orthorhombic C₆H₁₇BClO (Cmc2₁); ML-r²SCAN+rVV10 shifted to the HSE06 gap; birefringence at 589 nm 0.0199
monoclinic GdO(TeO₃) (P2₁/c); ML-r²SCAN+U shifted to the HSE06 gap; birefringence at 589 nm 0.154
triclinic ordered Sr₂YTlTe₂.₅Se₂.₅ (P1); ML-r²SCAN shifted to the HSE06 gap + SOC; birefringence at 589 nm 0.47
monoclinic lithium orthoniobate (P2/c); ML-r²SCAN shifted to the HSE06 gap; birefringence at 589 nm 0.096
triclinic gallium aluminum selenide (GaAlSe₃) (P1̄); ML-r²SCAN+rVV10 shifted to the HSE06 gap; birefringence at 589 nm 0.155
Ca12H12BIN2O3 (P-1); ML-r²SCAN+rVV10 shifted to the HSE06 gap; birefringence at 589 nm 0.109
trigonal lithium gallium iodide (Li₄GaI₅) (P3m1); ML-r²SCAN+rVV10 shifted to the HSE06 gap; birefringence at 589 nm 0.051
hexagonal Ac₃AtSiS₇ (P6₃); ML-r²SCAN shifted to the HSE06 gap; birefringence at 589 nm 0.029